A fitted model's guesses for real and hypothetical materials (not first-principles results)

| Compound | Space group | Theory | Mean electron mass [m_e] |
|---|---|---|---|
| Li4MgVSi2O9 | C2/c, No. 15 | ML-r2SCAN, without spin-orbit coupling, over all directions | 12.9 |
| Sr2In2Ag2PtS8 | P21/m, No. 11 | ML-r2SCAN | 0.72 |
| Ba2VAlO6 | Fm-3m | ML-r2SCAN | 1.61 |
| BaBiCoO4 | P-1, No. 2 | ML-r2SCAN+U | 23.8 |
| Rb2Sn(PO4)2 | P-3, No. 147 | ML-r2SCAN | 0.65 |
| Ca2Al3O6F | P-1, No. 2 | ML-r2SCAN | 0.48 |
| LiMgInMo3O12 | P-1, No. 2 | ML-r2SCAN | 8.0 |
| CsTl2Ca2F7 | Pm, No. 6 | ML-r2SCAN+rVV10 | 0.78 |
| CsZr3Tl3In4SiO16 | P-1, No. 2 | ML-r2SCAN | 0.68 |
| Ba2Al2Sn2O7 | P21, No. 4 | ML-r2SCAN | 0.86 |
| K2Er4Ta3Cu9Se19 | P-1, No. 2 | ML-r2SCAN | 1.82 |
| RbKCaH4 | I4mm | ML-r2SCAN | 0.80 |
| CdZnV2O6 | P-1, No. 2 | ML-r2SCAN+U | 6.4 |
| BiZn2ZrO6 | R3 | ML-r2SCAN | 1.43 |
| Sr2Y3Ag3Bi2S11 | P21, No. 4 | ML-r2SCAN+rVV10 | 0.64 |
| K2LaCeO4 | P2/m, No. 10 | ML-r2SCAN+U | 0.97 |
| CuTcF6 | C2/m, No. 12 | ML-r2SCAN | 5.3 |
| Rb4SnNp3S8 | C2, No. 5 | ML-r2SCAN+rVV10 | 7.9 |
| Mn2TiO4 | C2/m, No. 12 | ML-r2SCAN+U | 1.86 |
| CsLiUTe3 | Cmcm | ML-r2SCAN+rVV10 | 5.2 |
| Na2Se2O5 | P21/m, No. 11 | ML-r2SCAN | 1.76 |
| Sr6Y2Zn3Se5O19 | P-1 | ML-r2SCAN | 1.51 |
| C11H12N2O2 | P-1, No. 2 | ML-r2SCAN+rVV10 | 5.8 |
| K2PbUTe4 | P2/m | ML-r2SCAN+rVV10 | 6.7 |